Predictions of a model fitted to DFT (not calculations).

[ML-r²SCAN] LaSIn in P-62m, neutral In vacancy, In-rich: unrelaxed formation energy E_f = 0.87 eV